| compound | method | remark | result |
|---|---|---|---|
| PbTiO<sub>3</sub>/AgSbO<sub>3</sub> heterojunction, (001) orientation, at the in-plane lattice constant of Ba<sub>0.5</sub>Sr<sub>0.5</sub>TiO<sub>3</sub> | an ML model of a dielectric-dependent hybrid with spin–orbit coupling | this method failed a lab check | conduction band discontinuity ΔE<sub>c</sub> (positive if higher in AgSbO<sub>3</sub>) -1.96 eV |
| NaTa0.5Nb0.5O3/K0.5Ag0.5NbO3 on Ba0.5Ca0.5Hf0.75Ge0.25O3(001) | an ML model of a dielectric-dependent hybrid with spin–orbit coupling | this method failed a lab check | conduction band discontinuity ΔE<sub>c</sub> (positive if higher in K<sub>0.5</sub>Ag<sub>0.5</sub>NbO<sub>3</sub>) -0.48 eV |
| Sr<sub>0.5</sub>Ba<sub>0.5</sub>TiO<sub>3</sub>/BiLuO<sub>3</sub> heterojunction, (001) orientation, at the in-plane lattice constant of PbSnO<sub>3</sub> | an ML model of a dielectric-dependent hybrid with spin–orbit coupling | this method failed a lab check | conduction band discontinuity ΔE<sub>c</sub> (positive if higher in BiLuO<sub>3</sub>) 1.15 eV |
| PbTiO<sub>3</sub>/PbSnO<sub>3</sub> heterojunction, (001) orientation, at the in-plane lattice constant of BaZr<sub>0.75</sub>Sn<sub>0.25</sub>O<sub>3</sub> | an ML model of a dielectric-dependent hybrid with spin–orbit coupling | this method failed a lab check | conduction band discontinuity ΔE<sub>c</sub> (positive if higher in PbSnO<sub>3</sub>) 0.19 eV |
| β-Al<sub>0.75</sub>In<sub>0.5</sub>Ga<sub>0.75</sub>O<sub>3</sub>/β-Ga<sub>2</sub>O<sub>3</sub> heterojunction, (010) orientation, at the in-plane lattice constant of β-Al<sub>0.5</sub>Ga<sub>1.5</sub>O<sub>3</sub> | an ML model of a dielectric-dependent hybrid with spin–orbit coupling | this method failed a lab check | conduction band discontinuity ΔE<sub>c</sub> (positive if higher in β-Ga<sub>2</sub>O<sub>3</sub>) 0.09 eV |
| Pb<sub>0.5</sub>Sr<sub>0.5</sub>TiO<sub>3</sub>/YInO<sub>3</sub> heterojunction, (001) orientation, at the in-plane lattice constant of GdScO<sub>3</sub> | an ML model of a dielectric-dependent hybrid with spin–orbit coupling | this method failed a lab check | conduction band discontinuity ΔE<sub>c</sub> (positive if higher in YInO<sub>3</sub>) 1.43 eV |
| KNbO<sub>3</sub>/BaSn<sub>0.25</sub>Hf<sub>0.75</sub>O<sub>3</sub> heterojunction, (001) orientation, at the in-plane lattice constant of LaScO<sub>3</sub> | an ML model of a dielectric-dependent hybrid with spin–orbit coupling | this method failed a lab check | conduction band discontinuity ΔE<sub>c</sub> (positive if higher in BaHf<sub>0.75</sub>Sn<sub>0.25</sub>O<sub>3</sub>) 3.02 eV |
| LaSc0.25In0.75O3/BaSnO3 on LaScO3(001) | an ML model of a dielectric-dependent hybrid with spin–orbit coupling | this method failed a lab check | conduction band discontinuity ΔE<sub>c</sub> (positive if higher in BaSnO<sub>3</sub>) -2.83 eV |
| β-Al<sub>1.25</sub>In<sub>0.25</sub>Ga<sub>0.5</sub>O<sub>3</sub>/β-In<sub>0.5</sub>Al<sub>1.5</sub>O<sub>3</sub> heterojunction, (001) orientation, at the in-plane lattice constant of β-Al<sub>0.75</sub>Sc<sub>0.5</sub>Ga<sub>0.75</sub>O<sub>3</sub> | an ML model of a dielectric-dependent hybrid with spin–orbit coupling | this method failed a lab check | conduction band discontinuity ΔE<sub>c</sub> (positive if higher in β-Al<sub>1.5</sub>In<sub>0.5</sub>O<sub>3</sub>) 0.10 eV |
| Y<sub>0.5</sub>La<sub>0.5</sub>InO<sub>3</sub>/BaSnO<sub>3</sub> heterojunction, (001) orientation, at the in-plane lattice constant of BaSnO<sub>3</sub> | an ML model of a dielectric-dependent hybrid with spin–orbit coupling | this method failed a lab check | conduction band discontinuity ΔE<sub>c</sub> (positive if higher in BaSnO<sub>3</sub>) -2.15 eV |
| Bi<sub>0.5</sub>La<sub>0.5</sub>ScO<sub>3</sub>/CaHfO<sub>3</sub> heterojunction, (001) orientation, at the in-plane lattice constant of LaAl<sub>0.5</sub>Lu<sub>0.5</sub>O<sub>3</sub> | an ML model of a dielectric-dependent hybrid with spin–orbit coupling | this method failed a lab check | conduction band discontinuity ΔE<sub>c</sub> (positive if higher in CaHfO<sub>3</sub>) 1.73 eV |
| LaScO<sub>3</sub>/LaIn<sub>0.75</sub>Al<sub>0.25</sub>O<sub>3</sub> heterojunction, (001) orientation, at the in-plane lattice constant of SrTiO<sub>3</sub> | an ML model of a dielectric-dependent hybrid with spin–orbit coupling | this method failed a lab check | conduction band discontinuity ΔE<sub>c</sub> (positive if higher in LaAl<sub>0.25</sub>In<sub>0.75</sub>O<sub>3</sub>) -0.69 eV |
| β-Al<sub>0.5</sub>In<sub>0.25</sub>Ga<sub>1.25</sub>O<sub>3</sub>/β-AlGa<sub>0.75</sub>In<sub>0.25</sub>O<sub>3</sub> heterojunction, (−201) orientation, at the in-plane lattice constant of β-AlGaO<sub>3</sub> | an ML model of a dielectric-dependent hybrid with spin–orbit coupling | this method failed a lab check | conduction band discontinuity ΔE<sub>c</sub> (positive if higher in β-AlIn<sub>0.25</sub>Ga<sub>0.75</sub>O<sub>3</sub>) 0.38 eV |
| Ba<sub>0.5</sub>Pb<sub>0.5</sub>Hf<sub>0.75</sub>Sn<sub>0.25</sub>O<sub>3</sub>/La<sub>0.5</sub>Bi<sub>0.5</sub>In<sub>0.5</sub>Lu<sub>0.5</sub>O<sub>3</sub> heterojunction, (001) orientation, at the in-plane lattice constant of SrTiO<sub>3</sub> | an ML model of a dielectric-dependent hybrid with spin–orbit coupling | this method failed a lab check | conduction band discontinuity ΔE<sub>c</sub> (positive if higher in La<sub>0.5</sub>Bi<sub>0.5</sub>In<sub>0.5</sub>Lu<sub>0.5</sub>O<sub>3</sub>) 0.44 eV |
| SrTiO3/AgTaO3 on NdGaO3(001) | an ML model of a dielectric-dependent hybrid with spin–orbit coupling | this method failed a lab check | conduction band discontinuity ΔE<sub>c</sub> (positive if higher in AgTaO<sub>3</sub>) 0.11 eV |
| Bi<sub>0.5</sub>La<sub>0.5</sub>InO<sub>3</sub>/SrSnO<sub>3</sub> heterojunction, (001) orientation, at the in-plane lattice constant of SrHfO<sub>3</sub> | an ML model of a dielectric-dependent hybrid with spin–orbit coupling | this method failed a lab check | conduction band discontinuity ΔE<sub>c</sub> (positive if higher in SrSnO<sub>3</sub>) -1.17 eV |
| NaTaO<sub>3</sub>/SrGeO<sub>3</sub> heterojunction, (001) orientation, at the in-plane lattice constant of GdScO<sub>3</sub> | an ML model of a dielectric-dependent hybrid with spin–orbit coupling | this method failed a lab check | conduction band discontinuity ΔE<sub>c</sub> (positive if higher in SrGeO<sub>3</sub>) -1.63 eV |
| β-In0.25Ga1.75O3/β-Al1.25In0.5Ga0.25O3 on β-Al0.5Ga1.5O3(010) | an ML model of a dielectric-dependent hybrid with spin–orbit coupling | this method failed a lab check | conduction band discontinuity ΔE<sub>c</sub> (positive if higher in β-Al<sub>1.25</sub>In<sub>0.5</sub>Ga<sub>0.25</sub>O<sub>3</sub>) 0.63 eV |
| SrSnO<sub>3</sub>/KTaO<sub>3</sub> heterojunction, (001) orientation, at the in-plane lattice constant of LaAl<sub>0.75</sub>Sc<sub>0.25</sub>O<sub>3</sub> | an ML model of a dielectric-dependent hybrid with spin–orbit coupling | this method failed a lab check | conduction band discontinuity ΔE<sub>c</sub> (positive if higher in KTaO<sub>3</sub>) -0.61 eV |
| PbHfO3/PbHf0.25Ge0.75O3 on LaAl0.75In0.25O3(001) | an ML model of a dielectric-dependent hybrid with spin–orbit coupling | this method failed a lab check | conduction band discontinuity ΔE<sub>c</sub> (positive if higher in PbHf<sub>0.25</sub>Ge<sub>0.75</sub>O<sub>3</sub>) -0.22 eV |
| Sr0.5Pb0.5HfO3/LaSc0.5In0.5O3 on Ca0.5Pb0.5Zr0.5Hf0.5O3(001) | an ML model of a dielectric-dependent hybrid with spin–orbit coupling | this method failed a lab check | conduction band discontinuity ΔE<sub>c</sub> (positive if higher in LaSc<sub>0.5</sub>In<sub>0.5</sub>O<sub>3</sub>) 1.58 eV |
| KNbO3/NaTaO3 on KNbO3(001) | an ML model of a dielectric-dependent hybrid with spin–orbit coupling | this method failed a lab check | conduction band discontinuity ΔE<sub>c</sub> (positive if higher in NaTaO<sub>3</sub>) 0.98 eV |
| β-Ga<sub>2</sub>O<sub>3</sub>/β-Ga<sub>0.75</sub>Al<sub>1.25</sub>O<sub>3</sub> heterojunction, (001) orientation, at the in-plane lattice constant of β-Ga<sub>2</sub>O<sub>3</sub> | an ML model of a dielectric-dependent hybrid with spin–orbit coupling | this method failed a lab check | conduction band discontinuity ΔE<sub>c</sub> (positive if higher in β-Al<sub>1.25</sub>Ga<sub>0.75</sub>O<sub>3</sub>) 1.09 eV |
| Ba<sub>0.5</sub>Ca<sub>0.5</sub>Hf<sub>0.25</sub>Ti<sub>0.75</sub>O<sub>3</sub>/K<sub>0.5</sub>Ag<sub>0.5</sub>Ta<sub>0.25</sub>Nb<sub>0.75</sub>O<sub>3</sub> heterojunction, (001) orientation, at the in-plane lattice constant of GdScO<sub>3</sub> | an ML model of a dielectric-dependent hybrid with spin–orbit coupling | this method failed a lab check | conduction band discontinuity ΔE<sub>c</sub> (positive if higher in K<sub>0.5</sub>Ag<sub>0.5</sub>Ta<sub>0.25</sub>Nb<sub>0.75</sub>O<sub>3</sub>) -0.52 eV |